## Cu5AgAl6 (space group P2/m)
ML-DFT-r2SCAN results
product of electrical resistivity ρ and carrier mean free path λ: 14.2 ×10⁻¹⁶ Ω m²

## Sc2SnAu6 (space group C2/m)
ML-DFT-r2SCAN results
ω_p,max: 4.39 eV

## Mn3NiRh12 (space group P4/mmm, No. 123)
ML-DFT-r2SCAN results
density of states at the Fermi energy: 1.09 per eV per atom

## Cu3Pd4Ga (space group Pmma)
ML-DFT-r2SCAN results
plasmonic figure of merit −ε′/ε″ at 633 nm: 0.47